Surrogate-model predictions

With estimated r2SCAN+rVV10, we obtain for Sc(0001) on BaO-ended BaTiO3(001) (cubic perovskite structure) (remark: this method failed a lab check: a work of adhesion's change between two substrates) a work of separation (WoS) of 1.35 J/m^2.
Calculations on fluorite-type PtIn2(111) deposited on B2 PrMg(110) with estimated r2SCAN+rVV10 yield a work of interfacial separation of 2.03 J/m^2.
Calculations on TiAl-terminated Ti3AlC(001) (antiperovskite structure) covered by Ti(0001) with estimated r2SCAN+rVV10 (remark: this method has passed no lab check, and failed one on pairs that react) yield a work of separation (WoS) of 3.58 J/m^2.
Calculations on cubic YPt3(110) deposited on tetragonal Cs2HgO2(110) with estimated r2SCAN+rVV10 (remark: this method failed a lab check: work of separation) yield a work of interfacial separation of 1.41 J/m^2.
Calculations on tetragonal MnGa(001) deposited on cubic ScF3(110) with estimated r2SCAN+rVV10 (remark: this method failed a lab check: work of separation) yield a work of interfacial separation of 0.75 J/m^2.
Calculations on bcc Mo(100) deposited on tetragonal CuGaS2(110) with estimated r2SCAN+rVV10 (remark: this method failed a lab check: work of separation) yield a work of interfacial separation of 2.84 J/m^2.
Calculations on F-43m AlP(110) on Fm-3m ScN(100) with estimated r2SCAN+rVV10 yield a work of interfacial separation of 0.76 J/m^2.
Calculations on hexagonal WN(10-12) deposited on rock-salt HoAs(100) with estimated r2SCAN+rVV10 yield a work of interfacial separation of 2.72 J/m^2.
Calculations on P41212 MgAs4(100) on P2/c GdTaO4(001) with estimated r2SCAN+rVV10 yield a work of interfacial separation of 0.6 J/m^2.
With estimated r2SCAN+rVV10, we obtain for β-Ta2N(10-10) deposited on monoclinic LaNbO4(110) (remark: this method failed a lab check: work of separation) a work of interfacial separation of 1.69 J/m^2.
With estimated r2SCAN+rVV10, we obtain for half-Heusler DyNiSb(100) deposited on cubic AgBr(100) a work of interfacial separation of 1.29 J/m^2.
With estimated r2SCAN+rVV10, we obtain for tetragonal Cr5B3(001) deposited on rhombohedral NdAlO3(01-12) (remark: this method failed a lab check: work of separation) a work of interfacial separation of 2.48 J/m^2.
With estimated r2SCAN+rVV10, we obtain for hexagonal YGa2(11-20) deposited on rhombohedral GeTe(11-20) (remark: this method failed a lab check: work of separation) a work of interfacial separation of 1.25 J/m^2.
With estimated r2SCAN+rVV10, we obtain for hexagonal ZnS(10-10) [4H polytype] deposited on cubic Cs2PbCl6(111) a work of interfacial separation of 0.46 J/m^2.
Calculations on I-4 Ni3P(110) on Fm-3m NdSe(100) with estimated r2SCAN+rVV10 yield a work of interfacial separation of 2.04 J/m^2.
With estimated r2SCAN+rVV10, we obtain for cubic RbI(110) deposited on orthorhombic Ca2Si(011) a work of interfacial separation of 0.49 J/m^2.
Calculations on bcc Nb(100) deposited on CdSb-type ZnAs(100) with estimated r2SCAN+rVV10 (remark: this method failed a lab check: work of separation) yield a work of interfacial separation of 3.33 J/m^2.
With estimated r2SCAN+rVV10, we obtain for MAX-phase Zr2InN(10-10) deposited on orthorhombic Ba2ZnAs2(110) (remark: this method failed a lab check: work of separation) a work of interfacial separation of 0.69 J/m^2.
Calculations on Cmcm SrSn(001) on P-3m1 Zr5Te6(10-11) with estimated r2SCAN+rVV10 yield a work of interfacial separation of 0.75 J/m^2.
With estimated r2SCAN+rVV10, we obtain for Pnma Cr3C2(001) on I-42d AgGaSe2(101) (remark: this method failed a lab check: work of separation) a work of interfacial separation of 2.26 J/m^2.
With estimated r2SCAN+rVV10, we obtain for cubic GaP(100) deposited on cubic SrTiO3(100) a work of interfacial separation of 1.37 J/m^2.
With estimated r2SCAN+rVV10, we obtain for Pm-3m MgPd(111) on F-43m BN(110) (remark: this method failed a lab check: work of separation) a work of interfacial separation of 1.52 J/m^2.
Calculations on ZnTiO3(10−14) (ilmenite structure) covered by Pb(111) with estimated r2SCAN+rVV10 (remark: this method failed a lab check: a work of adhesion's change between two substrates) yield a work of separation (WoS) of 0.53 J/m^2.
Calculations on I-42d ZnSnAs2(110) on I-42d AgInS2(110) with estimated r2SCAN+rVV10 yield a work of interfacial separation of 1.32 J/m^2.
Calculations on Pm-3m HfIr3(111) on Cmcm BaPdS2(110) with estimated r2SCAN+rVV10 (remark: this method failed a lab check: work of separation) yield a work of interfacial separation of 1.99 J/m^2.
Calculations on Mo5Si3(101) (W5Si3 structure) covered by Zr(0001) with estimated r2SCAN+rVV10 (remark: this method has passed no lab check, and failed one on pairs that react) yield a work of separation (WoS) of 4.38 J/m^2.
With estimated r2SCAN+rVV10, we obtain for Pmmn RuB2(100) on P63/mmc BaAgSb(11-20) (remark: this method failed a lab check: work of separation) a work of interfacial separation of 1.68 J/m^2.
With estimated r2SCAN+rVV10, we obtain for cubic SrMg(100) deposited on cubic CoAl(100) a work of interfacial separation of 3.21 J/m^2.
Calculations on orthorhombic NiGe(101) deposited on cubic Ba3SnO(111) with estimated r2SCAN+rVV10 yield a work of interfacial separation of 1.97 J/m^2.
Calculations on cubic TiCoSb(100) deposited on tetragonal AlInP2(100) [zincblende (110)] with estimated r2SCAN+rVV10 yield a work of interfacial separation of 1.61 J/m^2.
Calculations on P-421c Pd4S(110) on C2/c Nb2O5(100) with estimated r2SCAN+rVV10 (remark: this method failed a lab check: work of separation) yield a work of interfacial separation of 1.26 J/m^2.
Calculations on hexagonal Tm(10-10) deposited on orthorhombic SrZnO2(001) with estimated r2SCAN+rVV10 (remark: this method failed a lab check: work of separation) yield a work of interfacial separation of 3.31 J/m^2.